A fitted model's guesses for real and hypothetical materials (not calculations)

We ran ML-GW (G0W0 from r²SCAN) on Ca2NaTiF6 (C2/c, monoclinic) and found that its predicted energy gap is 3.60 eV.

We ran ML-HSE on Si2BiP (P-4m2, tetragonal) and found that its predicted energy gap is 0.00 eV.

We ran ML-HSE on Ni2K3O7PMo (P21/c) and found that its predicted energy gap is 2.87 eV.

When BaCdS2 (C2/c, monoclinic) is calculated with ML-HSE, the predicted energy gap is 3.12 eV.